the Cu(111)/lithium niobate-type LiNbO3(11−20) interface was studied in ML-r2SCAN+rVV10 (remark: this method failed a lab check), where its work of separation (WoS) equals 0.87 J m-2. Within ML-r2SCAN on a learned potential's paths, calcium vacancy (V_{Ca}) diffusion in CaTiGeO5 (space group P-1, #2) (ion charge: 2, path: the easiest) is found to have an activation barrier for hopping of 2.45 eV.